Neural-network predictions for real and hypothetical materials (not calculations):

According to ML-r²SCAN with HSE06 band edges, interstitial O in La3AlO6 (Cmc21) (in the growth that favours it most) (remark: further charges may be stable) has a formation energy with the Fermi level at midgap of 0.68 eV.
According to an ML model of the study of a defect (r²SCAN, against HSE06's band edges), interstitial H in Ca5SnS6 (P-3m1) (remark: further charges may be stable) has an energy of formation of the defect with the Fermi energy at the gap centre, in the growth limit that favours it of 1.82 eV.